Surrogate-model predictions

ML-predicted HSE06 predicts that Mo at a site normally held by Hf immediately neighbouring Ta at a site normally held by Hf in monoclinic HfO2 (remark: shallow levels aren't counted) has a transition level above valence band (+1/0) of 4.36 eV.
ML-HSE06 gives Zn substituting for C beside Mg on the Si site in 4H-SiC (space group P63mc) a neutral binding energy of 2.33 eV.
surrogate HSE06 gives an O vacancy paired with a Cu interstitial in monoclinic Ga2O3 a complex binding energy for total charge +3 of -0.21 eV.
ML-r2SCAN predicts that Ga atom at an interstitial site carrying total charge +1 in rutile SnO2 has a rate-limiting migration barrier of 0.5 eV.
surrogate HSE06 gives B on Hf's site next to Se on O's site in HfZrO4 (space group Pc) (an ordered alloy) a fixed-charge binding energy (q = +7) of 4.7 eV.
estimated r2SCAN predicts that N-site Sn with an adjacent N vacancy in TaN (WC-type) has a migration enthalpy of 5.44 eV.
surrogate HSE06 gives the 1NN complex of the Si-on-Zn substitution with a single S atom replacing Zn in zinc-blende ZnS (space group F-43m) a pair binding energy (S_Zn(-1) + Si_Zn(0) → S_Zn–Si_Zn(-1)) of 1.28 eV.
ML-estimated HSE06 predicts that the Mg_Mo-Mn_Mo complex in 2H-MoS2 has a Fermi-level-dependent binding energy at mid-gap of 0.75 eV.